BaNiPd3O8 (R-3m); ML-r2SCAN+U; mean phonon frequency 375 cm⁻¹